compound & symmetry & theory & remark & result \\
\hline
amorphous Ge–Si–S (23 at.% Ge, 17 at.% Si and 60 at.% S) & - & ML-r2SCAN+D3 & a learned potential made the glass & estimated E$_g$ excluding tail states 2.4 eV \\
Mn1 O12 Sn3 Zr4 & P1 & ML-r2SCAN and r2SCAN+rVV10 & - & low-frequency dielectric constant 23 \\